melt-quenched amorphous Al<sub>0.86</sub>Hf<sub>0.08</sub>Zr<sub>0.06</sub>O<sub>1.57</sub>
functional: ML-r2SCAN+rVV10
remark: a learned potential made the glass
ΔE<sub>f</sub>: -3.3 eV atom⁻¹

melt-quenched amorphous Ge<sub>61</sub>Se<sub>19</sub>Ta<sub>10</sub>Te<sub>10</sub>
functional: ML-r2SCAN with HSE06's shift
remark: a learned potential made the glass; this method failed a lab check
predicted optical gap E<sub>opt</sub> from Tauc extrapolation: 0.7 eV

As2 Ge1 Zr1 in P6<sub>3</sub>mc, (21-30) surface plane
functional: ML-DFT (r2SCAN)
specific surface energy: 0.8 J/m2

Ag2 Ge1 Mg1 S4 in Pmn2<sub>1</sub>, Rh replacing Ge, defect formation energy minimized over growth conditions
functional: ML-r2SCAN with HSE06 band edges
remark: further charges may be stable
formation energy with the Fermi level at midgap: 2.1 eV

As1 Au1 Sr2 in Amm2
functional: ML-DFT (r2SCAN)
E<sub>form</sub>: -1.1 eV atom⁻¹

AgBaO2 in C2/m, Ag vacancy
functional: ML-hybrid DFT (HSE06)
remark: further charges may be stable
ε(-/0) − E<sub>v</sub>: 0.4 eV

Ba1 S3 Zn1 in P2<sub>1</sub>/c, (10-2) surface plane
functional: ML-r2SCAN+rVV10
ionization energy: 4.7 eV

Mn1 S4 Zn3 in I-42m
functional: ML-r2SCAN, quasi-harmonic to first order
direction-averaged linear expansion coefficient α<sub>L</sub>(300 K) computed with the r2SCAN functional: 7 ppm/K